Formula	Space group	Case	Method	Migration barrier [eV]
Ba<sub>2</sub>Ga<sub>4</sub>Ir<sub>4</sub>Mg	Cmcm	diffusion of interstitial Ga, path: the easiest	ML-r2SCAN on a learned potential's paths	0.67
Na<sub>2</sub>O<sub>8</sub>S<sub>2</sub>	P-1	S diffusion via vacancies, ion charge: 1, path: the easiest	ML-r2SCAN on a learned potential's paths	1.48
Ba<sub>2</sub>Cs<sub>2</sub>O<sub>4</sub>Sr	C2/m	diffusion of interstitial Cs, ion charge: 2, path: the easiest	ML-HSE06 on a learned potential's paths	0.20
AlBaO<sub>4</sub>Sc	Pnma	Ba diffusion via vacancies, ion charge: 2, path: the easiest	ML-HSE06 on a learned potential's paths	1.68
TeAs2	C2/c	Te migration by the vacancy mechanism, path: the easiest	ML-r2SCAN on a learned potential's paths	0.81
N<sub>4</sub>TaZr<sub>2</sub>	I4/mcm	N diffusion via vacancies, path: the easiest	ML-r2SCAN on a learned potential's paths	2.13
Ho<sub>2</sub>OS<sub>2</sub>	P4/nmm	Ho diffusion via vacancies, ion charge: 3, path: the easiest	ML-r2SCAN+rVV10 on a learned potential's paths	1.71
Al<sub>3</sub>Fe	I4/mmm	diffusion of interstitial Al, path: the easiest	ML-r2SCAN on a learned potential's paths	0.47
PdAu3F9	Cc	Au migration by the interstitial mechanism, path: the easiest	ML-r2SCAN on a learned potential's paths	0.43
CoLa<sub>3</sub>Sr	Cmmm	diffusion of interstitial La, path: the easiest	ML-r2SCAN on a learned potential's paths	0.27
SSb<sub>2</sub>	P-3m1	Sb diffusion via vacancies, path: the easiest	ML-r2SCAN+rVV10 on a learned potential's paths	0.82
C<sub>12</sub>H<sub>14</sub>N<sub>2</sub>O<sub>4</sub>Zn	P-1	diffusion of interstitial O, path: the easiest	ML-r2SCAN on a learned potential's paths	0.80